Estimates for ideal, clean interfaces

K(110)/Bi2Te2S(0001) interface / estimated r2SCAN+rVV10 (remark: this method failed a lab check: work of separation) / ideal work of separation (W_sep) 0.89 J/m^2
GdSb(100)/V8N(100) interface / estimated r2SCAN+rVV10 / ideal work of separation (W_sep) 2.89 J/m^2
CuAl2(110)/CuBS2(103) interface / estimated r2SCAN+rVV10 (remark: this method failed a lab check: work of separation) / ideal work of separation (W_sep) 1.25 J/m^2
BaPd(010)/CuS(0001) interface / estimated r2SCAN+rVV10 / ideal work of separation (W_sep) 1.7 J/m^2
C2/m NiPS3(001) on P63/mmc AgCoO2(0001) / estimated r2SCAN+rVV10 / ideal work of separation (W_sep) 1.03 J/m^2
Ni(111) on Li3PO4(110) (lithiophosphate structure) / estimated r2SCAN+rVV10 (remark: this method failed a lab check: a work of adhesion's change between two substrates) / separation work 0.65 J/m^2
La4Ti3O12(0001)/BiNbO4(010) interface / estimated r2SCAN+rVV10 / ideal work of separation (W_sep) 1.01 J/m^2
NiO(100)/CuRhO2(01-12) interface / estimated r2SCAN+rVV10 / ideal work of separation (W_sep) 2.28 J/m^2
InTe(100)/BaAg5(10-10) interface / estimated r2SCAN+rVV10 / ideal work of separation (W_sep) 1.29 J/m^2
Ti6Ge5(011)/RbLuS2(10-14) interface / estimated r2SCAN+rVV10 (remark: this method failed a lab check: work of separation) / ideal work of separation (W_sep) 1.2 J/m^2
SrMg(100)/Bi2Se3(0001) interface / estimated r2SCAN+rVV10 (remark: this method failed a lab check: work of separation) / ideal work of separation (W_sep) 2.32 J/m^2
C2/m Ni3Sn4(100) on C2/m NbTe2(20-1) / estimated r2SCAN+rVV10 / ideal work of separation (W_sep) 1.43 J/m^2
V3Sn(100)/TbZn(100) interface / estimated r2SCAN+rVV10 / ideal work of separation (W_sep) 3.46 J/m^2
LaOS(201)/AcOBr(001) interface / estimated r2SCAN+rVV10 / ideal work of separation (W_sep) 0.34 J/m^2
TiTc(110)/Ti2InN(0001) interface / estimated r2SCAN+rVV10 / ideal work of separation (W_sep) 4.89 J/m^2
F-43m AlAs(110) on Pm-3m RbHgF3(110) / estimated r2SCAN+rVV10 / ideal work of separation (W_sep) 2.04 J/m^2